Estimated by a model fitted to DFT

1. polar orthorhombic HfO2, nearest-neighbor pair of an extra, interstitial sodium atom and bromine replacing an oxygen atom: ML-estimated HSE06 energy gain upon Br_O(-1) + Na_i(-1) → Br_O–Na_i(-2) 0.62 eV
2. α-Al2O3 [R-3c], Cl substituting for O and S occupying one O site on neighbouring sites: surrogate HSE06 energy lowering upon pairing, Cl_O(+1) + S_O(+4) → Cl_O–S_O(+5) -0.69 eV
3. 4H-SiC [P63mc], complex of Ga at a Si site and a Sb_C substitution: surrogate HSE06 binding energy with pair and constituents neutral 3.47 eV
4. α-quartz SiO2, Cu replacing a Si atom paired with Zn on the Si site: ML-estimated HSE06 equilibrium binding energy at the conduction band's bottom -2.79 eV